Estimates for ideal, clean interfaces

Crystal	Theory	Remark	Ideal work of separation [J/m2]
orthorhombic Ag3Sn(001) grown on tetragonal AuI(001)	ML-predicted r²SCAN+rVV10	this method failed a lab check: work of separation	0.33
cubic Ca3PN(110) grown on cubic GaP(110)	ML-predicted r²SCAN+rVV10	-	0.78
orthorhombic FeP2(001) grown on monoclinic SnNb2O6(001)	ML-predicted r²SCAN+rVV10	-	1.38
orthorhombic Ir2Si(001) grown on trigonal Ho2O2Se(0001)	ML-predicted r²SCAN+rVV10	this method failed a lab check: work of separation	1.47
Pm-3m Ni3Si(100) on C2/m Hf2Te(001)	ML-predicted r²SCAN+rVV10	-	2.75
cubic MgAl2O4(110) grown on orthorhombic SiS2(010)	ML-predicted r²SCAN+rVV10	-	0.33
tetragonal PdHg(101) grown on rhombohedral RbLuS2(10-11)	ML-predicted r²SCAN+rVV10	this method failed a lab check: work of separation	0.48
Fm-3m TiC(100) on I4/mcm CoSn2(101)	ML-predicted r²SCAN+rVV10	-	1.64
cubic YSe(100) grown on cubic SrF2(111)	ML-predicted r²SCAN+rVV10	this method failed a lab check: work of separation	0.62
tetragonal Ti5Te4(110) grown on orthorhombic Ba3GeO(010)	ML-predicted r²SCAN+rVV10	this method failed a lab check: work of separation	0.96
P-3m1 Sc2C(0001) on Fd-3m YNi2(110)	ML-predicted r²SCAN+rVV10	-	3.01
Nb(110)–molybdite-type MoO3(100) interface	ML-predicted r²SCAN+rVV10	this method failed a lab check: a work of adhesion's change between two substrates	3.63